# Approximate values from a learned model for possibly hypothetical materials (not simulated directly)

[ML-HSE06 with spin–orbit coupling] AlGaAs (Al content 56.25%)–AlAs heterointerface on a (110) Ge substrate (remark: this method failed a lab check): CBO (second layer − the first layer) = -0.25 eV
[ML-r2SCAN+rVV10] ordered KBr0.8Cl0.2 (P3_1): me* = 0.41 m_0
[ML-r²SCAN] RbCdAlH6 (Imma): hole mass = 1.01 m_0
[ML-r²SCAN] TcPd4 (Fmmm), (001) surface: E_vac − EF = 4.88 eV
[ML-r²SCAN] CaMn3Fe9 (C2/m), (001)-oriented surface: surface energy γ = 1.82 J m-2
[ML-r²SCAN] glassy Ge–Ti–O–N (23.1 at.% Ge, 11.9 at.% Ti, 55.3 at.% O and 9.8 at.% N) (remark: a learned potential made the glass): predicted gap with tail states = 2.57 eV
[ML-r²SCAN] RaSrVInO6 (Pc), (010)-oriented surface: VBM depth below vacuum = 5.61 eV
[ML-r2SCAN+rVV10 with HSE06 band edges] tetragonal CaWO4 (101)/cubic C (111): VBO (film − the substrate) = -1.37 eV